Neural-network predictions.

[ML-r2SCAN with HSE06 band edges] Zn2Ti3O8 [P31c], O on Ti's site, in the growth that favours it most (remark: further charges may be stable): formation energy with Fermi level in mid gap = 4.61 eV
[ML-HSE] YBa2F8 [C2/m]: electronic permittivity = 2.56
[ML-r2SCAN+rVV10 with HSE06 band edges] monolayer SnS2 on PtTe2 (remark: this method failed a lab check): electron barrier = 0.22 eV
[ML-r2SCAN+rVV10] TcAgKBr6 [P-31c]: hole mass = 7.0 m_e